Machine-learning estimates, not calculations

| Compound | Space group | Case | Theory | Remark | Result |
|---|---|---|---|---|---|
| aluminum nitride | - | pair made of In at the Al position and Sn at the Al position | ML-estimated DFT-HSE06 | shallow levels aren't counted | charge-state transition level (1-/1+) under the CBM 1.16 eV |
| α-Al2O3 | R-3c | vacancy of O next to interstitial Al | ML-estimated DFT-HSE06 | shallow levels aren't counted | charge-state transition level (1-/0) under the CBM 0.84 eV |
| magnesium oxide | - | pair made of Na at the Mg position and Se at the O position | ML-predicted DFT-HSE06 | shallow levels aren't counted | charge-state transition level (1+/2+) under the CBM 5.77 eV |
| bixbyite indium oxide | - | pair made of Mo at the In position and an O monovacancy | ML-DFT-HSE06 | shallow levels aren't counted | charge-state transition level (1+/2+) under the CBM 0.44 eV |